| Formula | Theory | Remark | Predicted E_Tauc [eV] |
|---|---|---|---|
| non-crystalline Si0.28As0.1Sb0.33Se0.29 | ML-r2SCAN with HSE06's shift | a learned potential made the glass; this method failed a lab check | 0.78 |
| non-crystalline Ge0.24Si0.15Sb0.14Se0.47 | ML-r2SCAN with HSE06's shift | a learned potential made the glass; this method failed a lab check | 0.99 |
| non-crystalline In0.38Te0.29S0.33 | ML-r2SCAN with HSE06's shift | a learned potential made the glass; this method failed a lab check | 1.02 |
| non-crystalline Sn0.04Te0.64S0.32 | ML-r2SCAN with HSE06's shift | a learned potential made the glass; this method failed a lab check | 0.56 |
| non-crystalline Hf0.46Zr0.45Si0.09O2 | ML-r2SCAN with HSE06's shift | a learned potential made the glass; this method failed a lab check | 5.28 |
| non-crystalline Ta–Se (20 at.% Ta and 80 at.% Se) | ML-r2SCAN with HSE06's shift | a learned potential made the glass; this method failed a lab check | 1.58 |
| amorphous Ni74Hf26 oxide | ML-r2SCAN with HSE06's shift | a learned potential made the glass; this method failed a lab check | 4.35 |
| amorphous La31Hf29Ba27Ti13 oxide | ML-r2SCAN with HSE06's shift | a learned potential made the glass; this method failed a lab check | 4.80 |
| non-crystalline Si0.51Hf0.31Y0.18O1.91 | ML-r2SCAN with HSE06's shift | a learned potential made the glass; this method failed a lab check | 6.12 |
| non-crystalline Y0.75Mg0.25O1.375 | ML-r2SCAN with HSE06's shift | a learned potential made the glass; this method failed a lab check | 5.11 |
| amorphous Si76Zr17P7 oxide | ML-r2SCAN with HSE06's shift | a learned potential made the glass; this method failed a lab check | 6.11 |
| non-crystalline Hf0.51Zn0.49O1.51 | ML-r2SCAN with HSE06's shift | a learned potential made the glass; this method failed a lab check | 4.37 |
| non-crystalline La0.82Nb0.18O1.68 | ML-r2SCAN with HSE06's shift | a learned potential made the glass; this method failed a lab check | 4.64 |
| amorphous Bi76Al10La10Si4 oxide | ML-r2SCAN with HSE06's shift | a learned potential made the glass; this method failed a lab check | 3.17 |
| non-crystalline Zr0.33Ge0.27Ga0.22Si0.18O1.89 | ML-r2SCAN with HSE06's shift | a learned potential made the glass; this method failed a lab check | 5.20 |
| non-crystalline P0.78Ti0.22O2.39 | ML-r2SCAN with HSE06's shift | a learned potential made the glass; this method failed a lab check | 4.21 |
| non-crystalline Sb0.3Te0.03S0.67 | ML-r2SCAN with HSE06's shift | a learned potential made the glass; this method failed a lab check | 1.58 |
| non-crystalline Ta0.78Hf0.15La0.07O2.35 | ML-r2SCAN with HSE06's shift | a learned potential made the glass; this method failed a lab check | 4.74 |
| non-crystalline La0.71In0.2Si0.09O1.545 | ML-r2SCAN with HSE06's shift | a learned potential made the glass; this method failed a lab check | 4.41 |
| non-crystalline Hf0.45Si0.33Zr0.11Ti0.11O2 | ML-r2SCAN with HSE06's shift | a learned potential made the glass; this method failed a lab check | 4.50 |
| non-crystalline Hf0.98Sc0.02O1.99 | ML-r2SCAN with HSE06's shift | a learned potential made the glass; this method failed a lab check | 5.45 |
| non-crystalline Ta0.47Ge0.19Se0.07S0.27 | ML-r2SCAN with HSE06's shift | a learned potential made the glass; this method failed a lab check | 2.39 |
| amorphous In12As11Se37Te40 | ML-r2SCAN with HSE06's shift | a learned potential made the glass; this method failed a lab check | 0.83 |
| non-crystalline hafnium bismuth aluminum oxynitride (Bi/(Hf+Bi+Al) = 0.19, Al/(Hf+Bi+Al) = 0.09, N/(N+O) = 0.08) | ML-r2SCAN with HSE06's shift | a learned potential made the glass; this method failed a lab check | 3.78 |